Machine-learned estimates follow: all values approximate what the named method would give, and none is a calculation or measurement. Some random noise has been added.

The predicted pair stabilization energy (energy saved by combining two neutral defects into a neutral complex) for a single Ni interstitial and Na at an interstitial site on neighbouring sites in Ge, using ML-estimated HSE06, is 0.82 eV.
We consider Ge containing the Ru interstitial and an interstitial Cu atom as nearest neighbours, for which the ML-estimated HSE06 pair binding strength (energy by which the neutral pair lies below its separate neutral constituents) is about 0.9 eV.
The capture energy (drop in energy on adding one neutral interstitial to the neutral cluster) for a cluster of four Al substituted next to a vacancy in Ge after capturing one Ta atom in an interstitial position, according to ML-estimated HSE06, is 2.5 eV.
With exchange and correlation described by ML-estimated HSE06, the pairwise binding energy for a single Ti interstitial trapped at a vacant lattice site in silicon (remark: all defects neutral) is 3.3 eV.
Here the neutral-state binding energy for the nearest-neighbour configuration of an extra C atom between lattice sites and the Al-on-Ge substitution in Ge is given by ML-estimated HSE06 as 1.5 eV.
In ML-estimated HSE06, the interstitial binding energy (relative to the existing neutral cluster and a distant neutral interstitial, positive if bound) associated with the Hf interstitial held at a dopant-vacancy complex of composition Zn4V in Ge (Fd-3m) is 1.82 eV.
The value we adopt for the ML-estimated HSE06 trapping energy (energy released when the neutral cluster binds one more neutral interstitial) of an extra H atom between lattice sites bound to a vacancy decorated with two In on adjacent substitutional sites in silicon is 2.4 eV.
The total binding energy that ML-estimated HSE06 assigns to the vacancy-centred Si3ZnV cluster in germanium (remark: all defects neutral) is 1.1 eV.
